Estimates for ideal, clean interfaces

We ran surrogate r²SCAN+rVV10 on the γ-Ni(110)/cubic AuZn(100) interface and found that its work of separation is 3.8 J/m². We ran surrogate r²SCAN+rVV10 on the A15 Cr3Si(110)/rhombohedral Bi(01-12) interface and found that its work of separation is 3.1 J/m². When the rhombohedral Ni3Se2(01-12)/cubic Ca3BiN(110) interface is calculated with surrogate r²SCAN+rVV10 (remark: this method failed a lab check: work of separation), the work of separation is 0.9 J/m². When the orthorhombic KAuO2(001)/cubic HfO2(111) interface is calculated with surrogate r²SCAN+rVV10, the work of separation is 0.3 J/m². When the GdFeO3-type SrRuO3(100)/orthorhombic perovskite NdScO3(100) interface is calculated with surrogate r²SCAN+rVV10 (remark: this method failed a lab check: work of separation), the work of separation is 3.3 J/m². We ran surrogate r²SCAN+rVV10 on P-421c Pd4S(100) on P42/mnm MoO2(101) and found that its work of separation is 2.4 J/m². When the antifluorite Rh2P(110)/monoclinic SrNb2O6(010) interface is calculated with surrogate r²SCAN+rVV10 (remark: this method failed a lab check: work of separation), the work of separation is 1 J/m². When the cubic V3Sb(110)/orthorhombic perovskite BaPbO3(100) interface is calculated with surrogate r²SCAN+rVV10 (remark: this method failed a lab check: work of separation), the work of separation is 5.3 J/m². We ran surrogate r²SCAN+rVV10 on the body-centered cubic Ta(110)/tetragonal AgInSe2(101) interface (remark: this method failed a lab check: work of separation) and found that its work of separation is 2.8 J/m². We ran surrogate r²SCAN+rVV10 on the orthorhombic CuTe(001)/tetragonal ZnF2(110) interface (remark: this method failed a lab check: work of separation) and found that its work of separation is 0.3 J/m². We ran surrogate r²SCAN+rVV10 on the hexagonal Zn(0001)/bct In(101) interface and found that its work of separation is 1 J/m². When Pnma Pd3B(001) on R-3m Bi3Se4(0001) is calculated with surrogate r²SCAN+rVV10, the work of separation is 1.2 J/m².